Estimated by a model fitted to DFT

- orthorhombic HfO2 in Pca2_1, Be(i)–Li(i) center: surrogate DFT-HSE06 (remark: shallow levels aren't counted) transition level ε(3-/1-) measured from the VBM 5.75 eV